1. cubic AlP(110) deposited on rhombohedral RbLaSe2(10-14): ML-r2SCAN+rVV10 with HSE06 band edges valence band offset of AlP with respect to RbLaSe2 0.12 eV
2. Ba3(SbO4)2·8H2O(010) surface (space group C2/c): ML-r2SCAN+rVV10 valence band maximum below the vacuum level 5.96 eV
3. Y3Ti3P3Ru3C4 (space group C2/m), Ru–C antisite pair, charge: 0: ML-DFT (r2SCAN) energy cost of swapping two nearby atoms 2.59 eV
4. HgP6ON10 (space group C2/m): ML-HSE06+D3 formation energy -0.53 eV/atom
5. In4BiAsTe2 (space group P2/m): ML-r2SCAN+rVV10 shear modulus G 25.3 GPa
6. BaCo2Si2 (space group I4/mmm): ML-DFT (PBEsol) shear modulus G 51 GPa
7. Cs2SeO4(101) surface (space group P-1), from the bulk band edges: ML-DFT (r2SCAN) valence band maximum below the vacuum level 5.80 eV
8. TiCoSb (space group F-43m), Ti vacancy: ML-r2SCAN with HSE06 band edges (remark: further charges may be stable) (0/-1) acceptor level above the valence band 0.51 eV
9. α-Ga2O3(0001) with a Ni3B overlayer: ML-DFT (r2SCAN) interfacial energy per unit area (γ_int) 1.76 J m-2
10. AgAuInAlTe4(132) surface (space group I-4), from the bulk band edges: ML-DFT (r2SCAN) valence band maximum below the vacuum level 5.11 eV
11. AgAlTe2 (space group P42/m): ML-r2SCAN+rVV10 me* 0.58 m₀
12. Al0.3125Ga0.6875P0.6875Sb0.3125/In0.0625Al0.5625Ga0.375As0.75P0.25 on GaAs(110): ML-HSE06 with spin–orbit coupling (remark: this method failed a lab check) conduction band offset of In0.0625Al0.5625Ga0.375As0.75P0.25 with respect to Al0.3125Ga0.6875P0.6875Sb0.3125 0.01 eV